Crystal & Symmetry & Method & Largest squared electromechanical coupling factor for thickness-shear vibration [%] \\
\hline
Ac11Sm5O24 & C2 & ML-r²SCAN & 0.1 \\
BaSnGe3O9 & P-6c2 & ML-r²SCAN & 0.1 \\